Estimates from a network trained on simulations for possibly hypothetical materials (not simulated directly):

Au12Cu3Sb [P4/mmm] by ML-r²SCAN -> −ε1/ε2 at 633 nm 1.25
NbNa4N3 [Ibca] by ML-r²SCAN + spin-orbit coupling -> CB spin splitting 0.0 meV
Zr2CdC [P63/mmc] by ML-r²SCAN -> atomisation energy per atom 5.64 eV per atom
MgRu2O5 [P21/c] by ML-r²SCAN -> mean atomic volume 10.4 A^3/atom